Output of a DFT surrogate

Calculations on Al$_3$Cl$_8$Tl [C2/m] with ML-r2SCAN+rVV10 yield a distance to the next valence band of 0.482 eV.